Estimates for ideal, clean interfaces

{"formula": "Pt₂Si(100) [I4/mmm] grown on Ni₃S₂(101̄1) [R32]", "xc": "ML-predicted r2SCAN+rVV10", "work of separation W_sep [J m⁻²]": 1.84}
{"formula": "Pna21 MgSiN2(010) on I41/a CaWO4(001)", "xc": "ML-predicted r2SCAN+rVV10", "work of separation W_sep [J m⁻²]": 2.05}
{"formula": "Sr(101̄1) [P6₃/mmc] grown on Cs₂O(101̄4) [R3̄m]", "xc": "ML-predicted r2SCAN+rVV10", "remark": "this method failed a lab check: work of separation", "work of separation W_sep [J m⁻²]": 0.88}
{"formula": "Fm-3m Rh(111) on P-3m1 CaCd2As2(10-11)", "xc": "ML-predicted r2SCAN+rVV10", "remark": "this method failed a lab check: work of separation", "work of separation W_sep [J m⁻²]": 2.1}